{"compound": "MoRu2Si6(0 0 1)", "space_group": "#70", "method": "an ML model of the study of adsorption in HSE06 (starting from r²SCAN's structures)", "H adsorption energy (HSE06) [eV]": -0.42}
{"compound": "Hf4Re3Si", "space_group": "Pmmm", "system": "(001) surface", "method": "ML-RPBE", "ΔE_H (RPBE) [eV]": -0.92}
{"compound": "Nb5Rh6Sn(1 1 0)", "space_group": "#65", "method": "ML-RPBE", "ΔE_N (RPBE) [eV]": -1.54}
{"compound": "AsGe4Ni3(2 1 0)", "space_group": "#215", "method": "an ML model of the study of adsorption in HSE06 (starting from r²SCAN's structures)", "E_ads of NH3 (HSE06) [eV]": -0.86}
{"compound": "CeGaZn(0001)", "space_group": "#194", "method": "ML-r²SCAN", "r2SCAN-calculated adsorption energy E_ads for NH3 [eV]": -0.95}
{"compound": "AsMgRh2(1 0 0)", "space_group": "#123", "method": "ML-RPBE", "E_ads of COOH (RPBE) [eV]": -0.98}
{"compound": "BeIn4S4Se3Si(1 0 -1)", "space_group": "#2", "method": "ML-RPBE", "E_ads of OH (RPBE) [eV]": 0.20}
{"compound": "Pt6Pu6Ru2Sn(10-10)", "space_group": "#187", "method": "ML-RPBE", "E_ads of OH (RPBE) [eV]": -1.23}
{"compound": "Ca3Pt", "space_group": "Fm-3m", "system": "(110) surface", "method": "ML-r²SCAN", "nitrogen adsorption energy calculated with the r²SCAN functional [eV]": -1.24}
{"compound": "CaN2Ti(1 1 0)", "space_group": "#59", "method": "ML-RPBE", "ΔE_H (RPBE) [eV]": -0.34}
{"compound": "zinc silicon arsenide(1 1 0)", "space_group": "#122", "method": "ML-RPBE", "ΔE_C (RPBE) [eV]": 3.72}
{"compound": "GaPt4Zn(10-10)", "space_group": "#180", "method": "ML-RPBE", "ΔE_N (RPBE) [eV]": 1.01}
{"compound": "InSi3Zr2(1 1 1)", "space_group": "#47", "method": "an ML model of the study of adsorption in HSE06+D4 (starting from r²SCAN's structures)", "E_ads(H) from HSE06+D4 [eV]": -0.48}
{"compound": "B2CRu7Ti6U3(0001)", "space_group": "#194", "method": "ML-r²SCAN", "r2SCAN-calculated adsorption energy E_ads for H2O [eV]": -0.92}
{"compound": "Fe2InRh(1 1 1)", "space_group": "#225", "method": "an ML model of the study of adsorption in HSE06+D4 (starting from r²SCAN+rVV10's structures)", "adsorption energy E_ads of CO calculated using HSE06 with the D4 dispersion correction [eV]": -1.94}
{"compound": "In2P4SiZn(0 1 0)", "space_group": "#8", "method": "an ML model of the study of adsorption in HSE06 (starting from r²SCAN's structures)", "O adsorption energy (HSE06) [eV]": 0.12}
{"compound": "Pd9PtSb2(1 0 1)", "space_group": "#123", "method": "an ML model of the study of adsorption in HSE06 (starting from r²SCAN's structures)", "F adsorption energy (HSE06) [eV]": 0.24}
{"compound": "ullmannite-type NiSbSe(1 1 0)", "method": "an ML model of the study of adsorption in HSE06+D4 (starting from r²SCAN+rVV10's structures)", "E_ads(S) from HSE06+D4 [eV]": -0.41}
{"compound": "PbTa3W2(0 1 0)", "space_group": "#65", "method": "an ML model of the study of adsorption in HSE06+D4 (starting from r²SCAN's structures)", "E_ads(O) from HSE06+D4 [eV]": -1.79}
{"compound": "TiPt2", "space_group": "Cmmm", "system": "(311) surface", "method": "ML-r²SCAN", "hydrogen adsorption energy calculated with the r²SCAN functional [eV]": -0.58}
{"compound": "AlCuRu2Sc4(01-15)", "space_group": "#166", "method": "ML-r²SCAN", "hydrogen adsorption energy calculated with the r²SCAN functional [eV]": -1.02}
{"compound": "Co2In5(1 1 0)", "space_group": "#15", "method": "ML-RPBE", "ΔE_N (RPBE) [eV]": 0.38}
{"compound": "Ag2BaBi2(0 1 0)", "space_group": "#63", "method": "ML-RPBE", "ΔE_N (RPBE) [eV]": 1.73}
{"compound": "Ge2SrZn2(1 1 6)", "space_group": "#139", "method": "ML-RPBE", "ΔE_N (RPBE) [eV]": 0.73}